Surrogate-model predictions

| compound | space group | system | method | remark | result |
|---|---|---|---|---|---|
| ZnTe | F-43m | In in interstitial configuration in the +3 charge state, zinc-blende | ML-r2SCAN | - | migration energy 1.16 eV |
| monoclinic HfO2 | - | W occupying one Hf site next to the Mn_Hf substitutional defect | surrogate HSE06 | - | binding energy, neutral complex from neutral partners 2.6 eV |
| HfZrO4 | Pc | F on O's site next to interstitial Li, an ordered alloy | ML-HSE06 | - | binding energy at E_F = the host's own trapped hole's level -0.13 eV |
| 3C-SiC | - | complex of Al at a site normally held by Si and a single Be atom replacing Si at nearest-neighbour separation | ML-HSE06 | shallow levels aren't counted | E(0/-1) − E_VBM 0.34 eV |
| rutile GeO2 | - | Mn in interstitial configuration with charge 0 | estimated r2SCAN | - | migration enthalpy 0.37 eV |
| B1 MgO | - | La occupying one Mg site paired with In occupying one Mg site at nearest-neighbour distance | ML-estimated HSE06 | - | binding energy (positive if they attract) (Fermi level at the conduction band's bottom) 0.45 eV |
| α-quartz SiO2 | P3221 | 1NN complex of a single Cu interstitial with Zn substituting for Si | ML-predicted HSE06 | - | complex binding energy with E_F at the conduction band's bottom -0.28 eV |
| cubic BAs | F-43m | substitutional Zn on the B site adjacent to Ga at a site normally held by As | ML-HSE06 | - | binding energy of the complex formed via Ga_As(0) + Zn_B(+1) → Ga_As–Zn_B(+1) 1.08 eV |
| B3 AlAs | - | nearest-neighbor pair of Sb at an Al site and substitutional Hf on the Al sublattice | estimated HSE06 | shallow levels aren't counted | transition level above valence band (+1/0) 1.84 eV |
| monoclinic ZrO2 | P21/c | complex of La substituting for Zr and Re in place of one Zr atom | ML-HSE06 | shallow levels aren't counted | position of the -1/-2 level above the VBM 4.9 eV |
| α-Al2O3 | - | Cl_O-Fe_Al pair | ML-predicted HSE06 | - | Fermi-level-dependent binding energy at the conduction band's bottom 1.24 eV |
| zinc-blende GaAs | - | Ni_Ga substitutional defect directly beside Be substituting for Ga | ML-estimated HSE06 | - | binding energy, neutral complex from neutral partners 0.09 eV |